Formula & Symmetry & Case & Theory & Remark & Result \\
\hline
CK2TbV2O8(100) surface & Pbcm & from the bulk band edges & ML-HSE & 4f levels left out & valence band maximum below the vacuum level 5.27 eV \\
Ta(110) on LiNbO3(11−20) (lithium niobate structure) & - & - & ML-r²SCAN+rVV10 & this method failed a lab check & separation work 2.73 J/m2 \\